Rough figures, taken from calculations and perturbed at random.

Property: migration barrier in the (0 0 1) plane; system: oxygen-vacancy-assisted migration of oxygen-site nitrogen in tetragonal SnO (1- charge state) (remark: In r2SCAN, at the highest saddle, a mostly filled level lies 0.15 eV above the host's conduction edge, so with that method's gap the defect may not hold this charge there); approximate r2SCAN value: 2.13 eV.
Applied to Pmc21 AlInN2(010) [wurtzite (10-10)] on Cmcm MgTi2O5(110), approximate r2SCAN+rVV10 with HSE06 band edges gives the conduction band step from the substrate to the film as about -0.20 eV.
The approximate r2SCAN data give the complex binding energy for (Al_C–Si_C)[0] formed from Al_C[0] + Si_C[0] (isolated defects minus complex) for aluminum on a lattice site adjacent to silicon on a lattice site in C (Fd3̄m) as -1.44 eV.
The predicted complex binding energy for neutral pair from neutral constituents (isolated defects minus complex) for an oxygen monovacancy adjacent to an oxygen monovacancy in Si₂N₂O (Cmc2₁), using approximate HSE06, is -0.02 eV.
What does approximate HSE06+SOC give for the segregation energy E_seg from the bulk of substitutional P on Si site 1 (3 Ge and 1 Si neighbors) in layer 4 of the a-Ti₀.₅₀(Si,Ge)0.50/Si₀.₅Ge₀.₅ interface (sample 7)? about -0.4 eV.
For the Cd₀.₅Mg₀.₅Te/MgTe interface grown on Cd₀.₁₂₅Mg₀.₈₇₅Te(001), the approximate HSE06+SOC conduction band step from the first layer to the second layer is about 0.42 eV.
Entry for indium on a lattice site adjacent to the chromium interstitial in diamond cubic Si: approximate HSE06 complex binding energy for (In_Si–Crᵢ)[+] formed from In_Si[0] + Crᵢ[+] (isolated defects minus complex) = 0.64 eV.
In the case of a vertical MoTeS/Mo₀.₇₅W₀.₂₅Te₂ heterostructure of monolayers (remark: this method failed a lab check: barrier for holes), the valence band step from the top layer to the bottom layer from approximate r2SCAN+rVV10 with HSE06 band edges is about 1.17 eV.
The complex binding energy for neutral pair from neutral constituents (isolated defects minus complex) for a tin monovacancy adjacent to the hydrogen interstitial in cassiterite (SnO₂) (remark: the host may rearrange around v_Sn–H_i(0); v_Sn–H_i can rearrange into a lower defect; v_Sn(0) can rearrange into a lower defect; the host may rearrange around v_Sn(0); v_Sn can rearrange into a lower defect), according to approximate HSE06, is 3.09 eV.
In the case of the interface between MgTa and HfSiO₄ (remark: a learned potential made the glass), the unrelaxed Wad from approximate r2SCAN is about 1.35 J m-2.
Within approximate r2SCAN, the impurity energy at the interface relative to the Ge interior for Tl substituting for Ge or Si at the Ge/Si(110) heterointerface (0.8 x 10^14 cm^-2) comes to 0.0 eV.
At the approximate r2SCAN level, the complex binding energy for (Al_Si–Sn_Si)[2-] formed from Al_Si[-] + Sn_Si[-] (isolated defects minus complex) for an aluminum atom occupying a silicon lattice site adjacent to a tin atom occupying a silicon lattice site in low quartz (SiO₂) (remark: some electrons of Al_Si–Sn_Si(-2) may be the host's own) is -1.0 eV.
System: In for Ge in plane 4 (site 3, with 2 Ge and 2 Si as neighbours) at a contact of amorphous Ti0.50(Si,Ge)0.50 on Si0.5Ge0.5, sample 10; functional: approximate HSE06 (VASP, unrelaxed, k points: 2, spin orbit: False); ΔΦBn: 0.67 eV.
The predicted (4+/2+) transition level above the valence band for antisite silicon on the carbon sublattice adjacent to a native carbon interstitial in 4H-SiC (remark: Si_C–C_i(+4) has rearranged away from the named sites; Si_C–C_i(+4) may not be converged; Si_C–C_i(+2) has rearranged away from the named sites), using approximate HSE06, is about 1.81 eV.
Entry for GeBi2Te4 on PtS2: approximate r2SCAN+rVV10 with HSE06 band edges conduction band step from the bottom layer to the top layer = -1.1 eV.
